Task: estimate the ML-r2SCAN meta-GGA result for the (201) surface of PbBiCoO5 (C2/m) (from the bulk band edges).
Answer: E_vac − E_VBM 5.9 eV

Task: estimate the ML-r2SCAN+rVV10 result for a monoclinic Ag2CoV2Se6(110) slab (C2/m, No. 12) (from the bulk band edges).
Answer: E_vac − E_VBM 5.4 eV

Q: What does ML-HSE06 hybrid DFT give for a trigonal Li2Tc4O9(10-10) slab (P-3c1, No. 165) (from the bulk band edges)?
A: The E_vac − E_VBM is 5.9 eV.

Task: estimate the ML-r2SCAN meta-GGA result for an orthorhombic Sr2Si5N8(100) slab (Pmn21, No. 31) (from the bulk band edges).
Answer: E_vac − E_VBM 5.5 eV

Task: estimate the ML-HSE06 hybrid DFT result for a hexagonal scandium oxysulfide(10-11) slab (P63/mmc, No. 194) (from the bulk band edges).
Answer: E_vac − E_VBM 5.4 eV

Task: estimate the ML-HSE06 hybrid DFT result for the (001) face of monoclinic Ba5Nb2O9(O2) (C2/c, No. 15) (from the bulk band edges).
Answer: E_vac − E_VBM 3.7 eV

Task: estimate the ML-r2SCAN+rVV10 result for a hexagonal NaZnAs(10-10) slab (P63/mmc, No. 194) (from the bulk band edges).
Answer: E_vac − E_VBM 3.3 eV

Task: estimate the ML-r2SCAN+U result for a trigonal Al4Bi4SeS3O24(0001) slab (P-31c, No. 163) (from the bulk band edges).
Answer: E_vac − E_VBM 5.8 eV